{"compound": "SrLa2Re4O12", "space_group": "Amm2", "method": "ML-HSE06", "volume magnetization μ0M [T]": 0.001}
{"compound": "tetragonal VTiPd2N4", "space_group": "I-42m", "method": "ML-r2SCAN", "volume magnetization μ0M [T]": 0.031}